melt-quenched amorphous GeSbTeSe (atomic ratio Ge:Sb:Te:Se = 26:50:13:11) by ML-r2SCAN+rVV10 (remark: a learned potential made the glass) -> formation energy per atom 0.07 eV/atom
Ac4O2Se3F2 (#148) by ML-DFT-r2SCAN -> electron band mass 0.74 mₑ
SmCoGe2 (C2/m) by ML-DFT-r2SCAN -> room-temperature resistivity 43.4 uOhm cm
Rb2NdScO4 (#162) by ML-r2SCAN+rVV10 -> modulus of rigidity (G) 51 GPa
Ca2RhPdZn2 (Pmc21) by ML-DFT-r2SCAN -> modulus of rigidity (G) 26.8 GPa
FrSF (#2), (0 1 0) face, from the bulk band edges by ML-DFT-r2SCAN -> ionization potential (IP) 4.00 eV
Y2TiIr2 (C2/c) by ML-DFT-r2SCAN -> Drude plasma frequency 2.40 eV
TiN(100) [Fm-3m]/ZrO2(111) [Fm-3m], coincidence cell 3 by ML-r2SCAN+rVV10 with HSE06 band edges (remark: this method failed a lab check) -> Ec − EF at the interface 0.60 eV
C6H6N6O3 (#11) by ML-r2SCAN+rVV10 -> electron band mass 3.5 mₑ
MgCl3Li4 (#69) by ML-DFT-r2SCAN -> Drude plasma frequency 2.96 eV
Cu alloyed with Sn (T = 800 K) by ML-DFT-r2SCAN -> Gibbs energy of GB segregation -0.60 eV
Ti2Al12Ga17Pd8Pt (Fmmm) by ML-DFT-r2SCAN -> Drude plasma frequency 3.54 eV
Rb3NbS4 (P-43m), Ba on Rb's site by ML-DFT-HSE06 (remark: further charges may be stable) -> trap level Et − Ev (+1/0) 2.86 eV
junction between InAs and Al0.625Ga0.375As0.125Sb0.875 grown on InAs0.6875P0.3125(001) by ML-HSE06 + SOC (remark: this method failed a lab check) -> conduction band step from InAs to Al0.625Ga0.375As0.125Sb0.875 1.32 eV
LaScO3/SrHfO3 on SrTiO3(001) by an ML model of a dielectric-dependent hybrid + SOC (remark: this method failed a lab check) -> valence band step from SrHfO3 to LaScO3 0.56 eV
Sc3In3Sb2O2F20 (P1) by ML-DFT-r2SCAN -> B0 39.9 GPa
a-HfFe (atomic ratio Hf:Fe = 78:22, 2.250 g/cm3) by ML-r2SCAN+rVV10 (remark: a learned potential made the glass) -> Young's modulus 91 GPa
melt-quenched amorphous GaAsTe (atomic ratio Ga:As:Te = 35:23:42) by ML-r2SCAN+D3 (remark: a learned potential made the glass) -> formation energy per atom -0.21 eV/atom
KAlTeSe (#15), (1 1 -1) face by ML-r2SCAN+rVV10 -> ionization potential (IP) 5.03 eV
amorphous Ca38Fe31Ge16Si15 oxide by ML-r2SCAN+rVV10 (remark: a learned potential made the glass) -> formation energy per atom -2.66 eV/atom
Ir(001) in contact with scheelite-structured HfGeO4(001) by ML-r2SCAN+rVV10 (remark: this method failed a lab check) -> work of separation W_sep 1.63 J/m^2
Au(111) [Fm-3m]/AlF3(0001) [R-3c] interface, coincidence cell 2 by ML-r2SCAN+rVV10 (remark: this method failed a lab check) -> work of separation W_sep 0.26 J/m^2
Cs12Ca2Sb3C6N3Cl34 (#71) by ML-DFT-HSE06 -> predicted VBM–CBM gap 3.72 eV
Be4B/GaAs(001) stack by ML-r2SCAN with HSE06 band edges (remark: this method failed a lab check) -> Ec − EF at the interface 0.48 eV
melt-quenched amorphous Hf–Si–O–N (33.3 at.% Hf, 1.8 at.% Si, 54.5 at.% O and 10.4 at.% N) by ML-r2SCAN+rVV10 (remark: a learned potential made the glass) -> density 9.40 g/cc
Ra5Sn4 (#87), (1 1 0) face by ML-DFT-r2SCAN -> r2SCAN Ead(CO) -0.84 eV
Mo(110)/1L Bi2Te3 contact by ML-r2SCAN+rVV10 -> ideal work of separation (unrelaxed) 3.06 J/m^2
K8H12O4W (#4) by ML-r2SCAN+rVV10 -> hole eff. mass 22.6 mₑ
lanthanum disulphide (#131) by ML-DFT-r2SCAN -> static εr 17.9
SiC(100) [F-43m]/GeAsSe(001) [Pnna] interface by ML-r2SCAN+rVV10 (remark: this method failed a lab check) -> work of separation W_sep 2.07 J/m^2
Ag(111)/1L ZrSe3 contact by ML-r2SCAN+rVV10 with HSE06 band edges (remark: this method failed a lab check) -> Ec − EF at the interface 0.32 eV
Fe3Pd8 (#65), (1 0 0) face by ML-DFT-r2SCAN -> surface energy 1.87 J/m^2